compound; symmetry; case; method; remark; result
CdMg2SeS2; Cmc21, No. 36; Mg-site Na (NaMg); an ML model of the study of a defect (r2SCAN+rVV10, against HSE06's band edges, with one trapped carrier's self-interaction removed); further charges may be stable; defect formation energy at mid-gap under the most favorable growth conditions 0.6 eV
AgPbSbTe3; Imm2; -; ML-r2SCAN+rVV10; -; ħω_p 1.0 eV
Pd2CaSr7O12; R32, No. 155; -; ML-r²SCAN; -; E_f -2.5 eV/atom
Li3Rh4As; R-3m; -; ML-HSE; -; predicted band-gap energy 0.0 eV
film of D03 triiron aluminide (110) on tetragonal Ca4As2O(001); -; -; ML-r2SCAN+rVV10 with HSE06 band edges; this method failed a lab check; φBn 0.3 eV
Pb3In2Sr3NO; P21/m, No. 11; -; ML-r2SCAN+rVV10; -; E_f -1.0 eV/atom
Al2Ba2O5; Ima2, No. 46; -; ML-PBE0; -; static k value 16
AcAuBaS3; Cmcm, No. 63; (113)-oriented surface; ML-r²SCAN; -; ionization potential (IP) 4.4 eV
Au8Pd6Mg8La17; I4/mmm, No. 139; -; ML-r²SCAN; -; ħω_p 2.2 eV
amorphous W32Sr32Hf19In17 oxide; -; -; ML-r2SCAN+rVV10; a learned potential made the glass; elastic modulus 62 GPa
amorphous Mn62As38 oxynitride with 8% N; -; -; ML-HSE; a learned potential made the glass; predicted Eg including tail states 3.6 eV
Cd0.9375Mg0.0625Se0.25Te0.75/Hg0.5Mg0.5S0.25Te0.75 on CdTe(001); -; -; ML-HSE06 + SOC; this method failed a lab check; ΔEc (Hg0.5Mg0.5S0.25Te0.75 relative to Cd0.9375Mg0.0625Se0.25Te0.75) -0.2 eV